ML-r2SCAN predicts that the (11-22) face of hexagonal Cu3Mo5 (space group No. 193) has a work function of 4.40 eV.